All results below come from a machine-learned surrogate that estimates what the named method would give; none is a calculation or measurement. Some random noise has been added.

In estimated r²SCAN, the interfacial segregation energy (energy at the preferred interface site, taking the semiconductor interior as zero) associated with a single niobium interstitial in the interfacial region of Au2Ga/silicon(100) (remark: an idealized interface) is about -2.0 eV.
For Zn_Si-Mn_Si in diamond cubic elemental silicon, the pairing energy (positive = bound) for neutral pair from neutral constituents expected from estimated HSE is 0.54 eV.
With estimated r²SCAN, the segregation energy (dopant energy at the best interface site minus that inside the semiconductor) for interstitial sulfur at the silicon(100) face beneath a layer of TiAl2 (remark: an idealized interface) is -2.6 eV.
With the estimated r²SCAN functional, the work of separation for a film of silver(111) on Ca-terminated calcium stannate (010) with 2.1 atoms/nm² of nitrogen at the interface (remark: not checked against measurements) works out to about 0.6 J m-2.
For the interface segregation energy (referenced to the dopant inside the semiconductor, negative if the best interface site attracts it) for a single tin atom replacing Si located at the silicon(111)/MgGa2 boundary (remark: an idealized interface), the estimated r²SCAN value is about -0.1 eV.
